Estimates, from a fitted model

yeah LaS3 has an ML-estimated α_L of 11 ppm/K
yeah calcium nickel arsenide (Ca₂NiAs₂) has an ML-estimated α_L of 13 ppm/K